# Properties predicted by machine learning for materials that may not exist

formula & space group & system & theory & remark & result \\
\hline
orthorhombic Bi$_{17}$Cl$_{6}$Nb$_{4}$O$_{34}$Rb$_{3}$ & Amm2, #38 & migration of the Rb vacancy, ion charge: 2, path: the easiest & ML-HSE06 on a learned potential's paths & - & migration energy ΔE$_{m}$ 1.78 eV \\
PbHfO$_{3}$/KTaO$_{3}$ heterostructure grown on SrSnO$_{3}$(001) & - & - & an ML model of a dielectric-dependent hybrid+SOC & this method failed a lab check & VBO (PbHfO$_{3}$ − KTaO$_{3}$) 0.85 eV \\
trigonal Li$_{5}$Po$_{10}$Sc$_{3}$Y$_{2}$ & P-3m1, #164 & - & ML-r²SCAN & without LO-TO splitting & top zone-centre optical mode 306 cm^-1 \\
tetragonal In$_{3}$LaTe$_{6}$ & P4/ncc, #130 & - & ML-r²SCAN+rVV10 & - & electron band mass 0.40 m_e \\
Sc(0001) on Al-terminated AlB$_{2}$(10−14) (aluminium diboride structure) & - & - & ML-r²SCAN+rVV10 & this method failed a lab check & work of separation 3.49 J m⁻² \\
CeHfMo4O16 & P-1 & - & ML-HSE06 & - & high-frequency dielectric constant 3.77 \\
TlCuHfS3 & Cc & - & ML-r²SCAN+rVV10 & - & isotropic average of the lattice thermal conductivity tensor at 300 K without isotopic disorder (phonon Boltzmann equation, r2SCAN meta-GGA) 0.98 W/mK \\
cubic Ir$_{7}$Mg & Fm-3m, #225 & - & ML-r²SCAN & - & predicted band gap E$_{g}$ 0.00 eV \\
Si$_{0.9375}$Sn$_{0.0625}$/In$_{0.4375}$Ga$_{0.5625}$As$_{0.9375}$P$_{0.0625}$ heterostructure grown on InP(001) & - & - & ML-HSE06+SOC & this method failed a lab check & CBO (In$_{0.4375}$Ga$_{0.5625}$As$_{0.9375}$P$_{0.0625}$ − Si$_{0.9375}$Sn$_{0.0625}$) 0.14 eV \\
ZrSi & P213 & Zr migration by the vacancy mechanism, path: the easiest & ML-HSE06 on a learned potential's paths & - & migration energy ΔE$_{m}$ 1.73 eV \\
a-ZnInTeSe (atomic ratio Zn:In:Te:Se = 17:15:33:35) & - & - & ML-r²SCAN+rVV10 & a learned potential made the glass & energy of formation ΔE$_{f}$ -0.34 eV/atom \\
orthorhombic Fr$_{3}$PaSe$_{4}$ & Cmmm, #65 & - & ML-r²SCAN and r²SCAN+rVV10 & - & static dielectric constant κ 11.6 \\
amorphous Sb33Sn4Ga63 & - & - & ML-r²SCAN+rVV10 & a learned potential made the glass & density 5.83 g/cc \\
monoclinic O$_{7}$Ta$_{2}$V(001) slab & P2$_{1}$, #4 & - & ML-RPBE & - & Cl adsorption energy (RPBE) 0.07 eV \\
tetragonal GaGeMg & I4mm, #107 & - & ML-r²SCAN & - & bulk elastic modulus 59 GPa \\
Au3In on CdS(10-10) & - & - & ML-r²SCAN & - & interfacial energy 0.36 J m⁻² \\
triclinic CuLa$_{2}$O$_{14}$Te$_{2}$W$_{2}$ & P-1, #2 & - & ML-r²SCAN+U & - & shear modulus G 38.0 GPa \\
Ru$_{3}$Pb on an a-Al$_{2}$O$_{3}$ substrate & - & - & ML-r²SCAN & a learned potential made the glass & work of separation W$_{sep}$ without relaxation 0.32 J m⁻² \\
rhombohedral Ag$_{2}$Br$_{6}$GdK & R3, #146 & - & ML-r²SCAN+rVV10 & - & shear modulus G 6.2 GPa \\
amorphous Zn73In16W11 oxide & - & - & ML-r²SCAN+rVV10 & a learned potential made the glass & density 6.20 g/cc \\
rhombohedral F$_{6}$FeV & R-3, #148 & - & ML-HSE06 & - & high-frequency dielectric constant 2.66 \\
monoclinic Mn$_{2}$NiTe$_{4}$ & C2/m, #12 & - & ML-r²SCAN & - & bulk resistivity at room temperature 58 μΩ·cm \\
tetragonal ZnSnAs$_{2}$(110) covered by tetragonal TiAl$_{3}$(001) & - & - & ML-r²SCAN+rVV10 with HSE06 band edges & this method failed a lab check & electron injection barrier 0.11 eV \\
monolayer antimonene on Ti(0001) & - & - & ML-r²SCAN+rVV10 & - & ideal work of separation (unrelaxed) 2.21 J m⁻² \\